Rough figures, taken from calculations and perturbed at random.

Based on approximate HSE06, the Ec − ε(+/0) for a H interstitial paired with a vacancy on the Zr sublattice in hafnium zirconate (Pc, #7, atomically ordered alloy) (remark: the host may rearrange around v_Zr–H_i(+1); the host may rearrange around v_Zr–H_i(0)) is estimated at about 4.26 eV.
For LaIr5 on ZnS(001) (remark: this method failed its lab check), we find the approximate r2SCAN with HSE06 band edges electron Schottky barrier to be 1.40 eV.
Density functional theory with approximate r2SCAN+rVV10 with HSE06 band edges puts the barrier height for holes going from LaAlO3 to Ta3I7 for the rhombohedral LaAlO3 (01-12)/orthorhombic Ta3I7 (001) heterojunction at about -0.5 eV.
Evaluating the barrier height for holes going from In2Se3-oct to SnSe for monolayer SnSe stacked on monolayer In2Se3-oct (remark: unreliable, as it has next to no gap; this method failed a lab check: barrier for holes) with approximate r2SCAN+rVV10 with HSE06 band edges gives about -1.66 eV.
With the approximate HSE06 with spin–orbit coupling functional, the barrier height for holes going from Al0.375Ga0.625As to In0.3125Ga0.6875P for the AlxGa1−xAs (x = 0.375)–InxGa1−xP (x = 0.3125) heterointerface (substrate: GaAs(001)) works out to 0.15 eV.
Evaluating the ε(-/2-) − Ev for C replacing N paired with a B-on-N antisite in h-boron nitride with approximate HSE06 gives about 4.63 eV.
According to approximate r2SCAN, the E(solute at interface) − E(solute in bulk In0.5Al0.5As) for interfacial As-site S in the In0.5Al0.5As/In0.5Ga0.5As(001) heterostructure (impurity sheet density 0.72×10¹⁴ cm⁻²) equals about -0.07 eV.
